These calculated values have been blurred a little, so none is exact

B1 MgO, H interstitial paired with a Mg monovacancy by approximate HSE06 → trap level Et − Ev (−1/0) 0.5 eV
monoclinic HfO2 in P21/c, Si on Hf's site next to Ti on Hf's site by approximate HSE06 (remark: some electrons of Si_Hf–Ti_Hf(-3) may be the host's own; Si_Hf–Ti_Hf(-4) may not be converged) → trap level Et − Ev (−4/−3) 6.18 eV
monoclinic ZrO₂ in #14, substitutional Ti impurity at the Zr site paired with a substitutional Sc impurity at the Zr site by approximate HSE06 (remark: the host may rearrange around Sc_Zr–Ti_Zr(+1); the host may rearrange around Sc_Zr–Ti_Zr(+2)) → trap level Et − Ev (+1/+2) -0.69 eV
2H-AlN, substitutional Zr impurity at the Al site paired with a substitutional B impurity at the Al site by approximate HSE06 → trap level Et − Ev (+1/+2) 0.58 eV
diamond cubic Si, substitutional Zn paired with substitutional C by approximate HSE06 → trap level Et − Ev (−1/0) 0.37 eV
alpha-Al2O3 in R-3c, Zn on Al's site next to a vacancy of Al by approximate HSE06 (remark: Zn_Al–v_Al(-4) may not be converged; Zn_Al–v_Al can rearrange into a lower defect) → trap level Et − Ev (−4/−3) 2.66 eV
rutile TiO₂, O monovacancy paired with a substitutional F impurity at the O site by approximate HSE06 (remark: sensitive to the host's soft mode) → trap level Et − Ev (0/+1) 3.07 eV
zinc-blende ZnSe in #216, Zn monovacancy paired with a substitutional Li impurity at the Zn site by approximate HSE06 (remark: Li_Zn–v_Zn can rearrange into a lower defect) → trap level Et − Ev (−2/−1) 1.07 eV
HfZrO4 in Pc, Al on Zr's site next to W on Hf's site, an ordered alloy by approximate HSE06 → trap level Et − Ev (−3/−2) 5.35 eV
A-La₂O₃, substitutional Hf impurity at the La site paired with a substitutional Al impurity at the La site by approximate HSE06 (remark: the host may rearrange around Al_La–Hf_La(+2)) → trap level Et − Ev (+1/+2) 0.61 eV
alpha-quartz SiO2 in P3221, C on O's site next to C on O's site by approximate HSE06 (remark: the host may rearrange around C_O–C_O(+2)) → trap level Et − Ev (0/+2) 2.21 eV
bixbyite In₂O₃, substitutional Si impurity at the In site paired with a substitutional N impurity at the O site by approximate HSE06 (remark: N_O–Si_In(+5) has rearranged away from the named sites; N_O–Si_In(+5) may not be converged; the host may rearrange around N_O–Si_In(+5)) → trap level Et − Ev (+4/+5) 0.06 eV
hexagonal BN, nitrogen–boron divacancy by approximate HSE06 (remark: the host may rearrange around v_B–v_N(+2); the host may rearrange around v_B–v_N(+1)) → trap level Et − Ev (+1/+2) 0.3 eV
wurtzite GaN in #186, F interstitial paired with a substitutional As impurity at the N site by approximate HSE06 (remark: the host may rearrange around As_N–F_i(+1); As_N–F_i can rearrange into a lower defect) → trap level Et − Ev (−1/+1) 1.51 eV
2H-MoS₂, substitutional Cl impurity at the S site paired with a substitutional C impurity at the S site by approximate HSE06 → trap level Et − Ev (0/+1) 0 eV
4H-SiC, interstitial C paired with a substitutional P impurity at the C site by approximate HSE06 (remark: P_C–C_i(0) is lower with its parts further apart) → trap level Et − Ev (0/+1) 1.81 eV